Estimated by a model fitted to DFT

{"compound": "Pm3̄m MgAg (111)/P6₃/mmc BN (0001) junction", "method": "ML-estimated r2SCAN+rVV10", "remark": "this method failed a lab check: work of separation", "work of separation per unit area [J m-2]": 0.4}
{"compound": "I4₁/amd MoB (001)/R3̄m RbDyO₂ (101̄4) junction", "method": "ML-estimated r2SCAN+rVV10", "remark": "this method failed a lab check: work of separation", "work of separation per unit area [J m-2]": 1}
{"compound": "Pnma Ir₃Si₄ (100)/I4mm BaSrTi₂O₆ (110) [perovskite (100)] junction", "method": "ML-estimated r2SCAN+rVV10", "remark": "this method failed a lab check: work of separation", "work of separation per unit area [J m-2]": 1.9}
{"compound": "R3̄m B (101̄1)/Pnma BiF₃ (100) junction", "method": "ML-estimated r2SCAN+rVV10", "work of separation per unit area [J m-2]": 2.9}